Machine-learning estimates, not calculations

formula & functional & remark & ideal work of separation [J/m²] \\
\hline
Ni$_{3}$Sn$_{4}$(100) on a ThO$_{2}$(111) substrate & surrogate r²SCAN+rVV10 & this method failed a lab check: work of separation & 1.26 \\
RuSi(100) on a MgV$_{2}$O$_{6}$(001) substrate & surrogate r²SCAN+rVV10 & - & 1.31 \\
Pd$_{4}$S(100) on a Pd$_{2}$Si(10$\bar{1}$0) substrate & surrogate r²SCAN+rVV10 & - & 3.48 \\
SiGe(110) on an Y$_{2}$O$_{3}$(110) substrate & surrogate r²SCAN+rVV10 & - & 1.96 \\
B$_{6}$P(10$\bar{1}$1) on a SrS(100) substrate & surrogate r²SCAN+rVV10 & - & 0.68 \\
cubic ZnS(100) on a WS$_{2}$(0001) substrate & surrogate r²SCAN+rVV10 & - & 0.31 \\
W$_{2}$C(010) on a Ni$_{2}$Ge(101) substrate & surrogate r²SCAN+rVV10 & - & 4.2 \\
Zr$_{3}$Al$_{3}$C$_{5}$(0001) on a Ca$_{3}$AsN(110) substrate & surrogate r²SCAN+rVV10 & this method failed a lab check: work of separation & 1.09 \\
YPt$_{2}$(100) on a ScB$_{12}$(100) substrate & surrogate r²SCAN+rVV10 & - & 3.89 \\
Sm(0001) on a RbLuSe$_{2}$(11$\bar{2}$0) substrate & surrogate r²SCAN+rVV10 & this method failed a lab check: work of separation & 1.14 \\
ScCl$_{3}$(0001) on an AlN(0001)A substrate & surrogate r²SCAN+rVV10 & - & 1.01 \\
ScRh$_{3}$(110) on a Bi$_{2}$O$_{2}$Se(103) substrate & surrogate r²SCAN+rVV10 & this method failed a lab check: work of separation & 2.07 \\